Estimates for ideal, clean interfaces

Q: What does estimated r2SCAN+rVV10 give for cubic InTe(100) on top of rhombohedral NaLuS2(10-14) (remark: this method failed a lab check: work of separation)?
A: The work of separation is 0.4 J/m².

Q: What does estimated r2SCAN+rVV10 give for cubic MgAg(110) on top of cubic Nb(111)?
A: The work of separation is 2.5 J/m².

Q: What does estimated r2SCAN+rVV10 give for cubic Fe(100) on top of orthorhombic IrSi(011)?
A: The work of separation is 3.6 J/m².

Task: estimate the estimated r2SCAN+rVV10 result for orthorhombic GeSe(001) on top of cubic NaCl(100).
Answer: work of separation 0.2 J/m²